Approximate values from a learned model for possibly hypothetical materials (not first-principles results).

Within ML-HSE06 + SOC, ZnₓCd₁₋ₓSe (x = 0.4375)/Cd₀.₂₅Mg₀.₇₅S₀.₆₂₅Se₀.₃₇₅, strained to In₀.₇₅Al₀.₂₅As (001) (remark: this method failed a lab check) is found to have an electron barrier from the first layer into the second of 0.70 eV. InAs₁₋ₓPₓ (x = 0.8125)/In₀.₃₇₅Al₀.₆₂₅As₀.₆₈₇₅Sb₀.₃₁₂₅, strained to In₀.₂₅Ga₀.₇₅As (001) was studied in ML-HSE06 + SOC (remark: this method failed a lab check), where its electron barrier from the first layer into the second equals 0.60 eV. AlₓGa₁₋ₓN (x = 0.1875)/InₓGa₁₋ₓN (x = 0.1875), strained to GaN (10−10) was studied in ML-HSE06 + SOC (remark: this method failed a lab check), where its electron barrier from the first layer into the second equals -0.65 eV. AlAs₁₋ₓSbₓ (x = 0.125)/In₀.₅Al₀.₃₇₅Ga₀.₁₂₅P, strained to In₀.₆₂₅Al₀.₃₇₅As (001) was studied in ML-HSE06 + SOC (remark: this method failed a lab check), where its electron barrier from the first layer into the second equals 0.01 eV. Hg₀.₀₆₂₅Zn₀.₉₃₇₅S₀.₈₇₅Se₀.₁₂₅/AlP, strained to GaP (001) was studied in ML-HSE06 + SOC (remark: this method failed a lab check), where its electron barrier from the first layer into the second equals -0.30 eV. Within ML-HSE06 + SOC, InP/In₀.₇₅Ga₀.₂₅As₀.₇₅P₀.₂₅, strained to GaAs (110) (remark: this method failed a lab check) is found to have an electron barrier from the first layer into the second of -0.21 eV. In₀.₅Al₀.₃₇₅Ga₀.₁₂₅P/InₓAl₁₋ₓP (x = 0.3125), strained to GaAs (001) was studied in ML-HSE06 + SOC (remark: this method failed a lab check), where its electron barrier from the first layer into the second equals -0.21 eV. GaSb/In₀.₀₆₂₅Al₀.₉₃₇₅As₀.₀₆₂₅Sb₀.₉₃₇₅, strained to InAs (001) was studied in ML-HSE06 + SOC (remark: this method failed a lab check), where its electron barrier from the first layer into the second equals 0.38 eV. Ge0.9375Sn0.0625/Si on GaAs(001) was studied in ML-HSE06 + SOC (remark: this method failed a lab check), where its electron barrier from the first layer into the second equals -0.64 eV. Within ML-HSE06 + SOC, Si₁₋ₓGeₓ (x = 0.96875)/InₓAl₁₋ₓAs (x = 0.25), strained to GaAs (110) (remark: this method failed a lab check) is found to have an electron barrier from the first layer into the second of 0.06 eV. GaSb/In0.25Al0.75As0.1875Sb0.8125 on InP(001) was studied in ML-HSE06 + SOC (remark: this method failed a lab check), where its electron barrier from the first layer into the second equals -0.03 eV. InₓGa₁₋ₓP (x = 0.1875)/In₀.₀₆₂₅Ga₀.₉₃₇₅As₀.₆₈₇₅P₀.₃₁₂₅, strained to GaP (001) was studied in ML-HSE06 + SOC (remark: this method failed a lab check), where its electron barrier from the first layer into the second equals -0.01 eV. Within ML-HSE06 + SOC, GaAs/In₀.₅Ga₀.₅As₀.₈₁₂₅P₀.₁₈₇₅, strained to InP (001) (remark: this method failed a lab check) is found to have an electron barrier from the first layer into the second of -0.12 eV. Within ML-HSE06 + SOC, In0.25Al0.75As/Al0.0625Ga0.9375As0.4375Sb0.5625 on AlP0.8125Sb0.1875(110) (remark: this method failed a lab check) is found to have an electron barrier from the first layer into the second of 0.06 eV. InₓAl₁₋ₓAs (x = 0.5)/InₓGa₁₋ₓSb (x = 0.125), strained to GaSb (001) was studied in ML-HSE06 + SOC (remark: this method failed a lab check), where its electron barrier from the first layer into the second equals 0.24 eV. In0.125Ga0.875As/In0.1875Al0.5Ga0.3125As on GaAs(001) was studied in ML-HSE06 + SOC (remark: this method failed a lab check), where its electron barrier from the first layer into the second equals 0.42 eV.